Approximate values from a learned model for known or invented materials:

[ML-r²SCAN] Pt2SiSn in P-6m2, hexagonal: resistivity times mean free path = 10 ×10⁻¹⁶ Ω m²
[ML-r²SCAN] Y3Co6Ni2Sb2As6 in P4/mmm, tetragonal: resistivity times mean free path = 20 ×10⁻¹⁶ Ω m²
[ML-r²SCAN] Hf2Mg9Al13Zn4Pt8 in P2: resistivity times mean free path = 21 ×10⁻¹⁶ Ω m²
[ML-r²SCAN] Tc2CrAl in Immm, orthorhombic: resistivity times mean free path = 12 ×10⁻¹⁶ Ω m²
[ML-r²SCAN] AgPdTeO6 in P-31c: resistivity times mean free path = 42 ×10⁻¹⁶ Ω m²
[ML-r²SCAN] ScHfAu4 in P4/mmm, tetragonal: resistivity times mean free path = 24 ×10⁻¹⁶ Ω m²
[ML-r²SCAN] Y3Zn15Ir5Pd in P4/mmm: resistivity times mean free path = 19 ×10⁻¹⁶ Ω m²
[ML-r²SCAN] La4TcAg5Au in Cmcm, orthorhombic: resistivity times mean free path = 26 ×10⁻¹⁶ Ω m²
[ML-r²SCAN] Sc3FePdPtGa3 in P-6, hexagonal: resistivity times mean free path = 21 ×10⁻¹⁶ Ω m²
[ML-r²SCAN] LaPd2Au10 in Fmmm, orthorhombic: resistivity times mean free path = 19 ×10⁻¹⁶ Ω m²
[ML-r²SCAN] Ba2SrCaPd in P4/mmm, tetragonal: resistivity times mean free path = 33 ×10⁻¹⁶ Ω m²
[ML-r²SCAN] LaYCoCuSn4 in P-6: resistivity times mean free path = 30 ×10⁻¹⁶ Ω m²
[ML-r²SCAN] La2Ti2Al2Ag7 in P2/m, monoclinic: resistivity times mean free path = 26 ×10⁻¹⁶ Ω m²
[ML-r²SCAN] Sr6Y6Pt18Au2C3 in Pmc21: resistivity times mean free path = 32 ×10⁻¹⁶ Ω m²
[ML-r²SCAN] Ca2Zn4InAl3 in P-6m2, hexagonal: resistivity times mean free path = 14 ×10⁻¹⁶ Ω m²
[ML-r²SCAN] LuZrRu2 in Fm-3m: resistivity times mean free path = 11 ×10⁻¹⁶ Ω m²
[ML-r²SCAN] Pt2Ge3Ni4 in C2/m, monoclinic: resistivity times mean free path = 14 ×10⁻¹⁶ Ω m²
[ML-r²SCAN] Ba3Sr3Ca8P6O4 in Cmcm, orthorhombic: resistivity times mean free path = 99 ×10⁻¹⁶ Ω m²
[ML-r²SCAN] ZrAu4Cr in C2/m, monoclinic: resistivity times mean free path = 23 ×10⁻¹⁶ Ω m²
[ML-r2SCAN+rVV10] Ba2In3Bi4 in Cmce, orthorhombic: resistivity times mean free path = 33 ×10⁻¹⁶ Ω m²
[ML-r²SCAN] ZnHf8N4 in I4/m, tetragonal: resistivity times mean free path = 22 ×10⁻¹⁶ Ω m²
[ML-r²SCAN] Hf6CuZn5 in Cmmm, orthorhombic: resistivity times mean free path = 21 ×10⁻¹⁶ Ω m²
[ML-r²SCAN] Sr8PdGe2 in C2/m, monoclinic: resistivity times mean free path = 66 ×10⁻¹⁶ Ω m²
[ML-r²SCAN] Pd5CuIn2 in P4/mmm, tetragonal: resistivity times mean free path = 15 ×10⁻¹⁶ Ω m²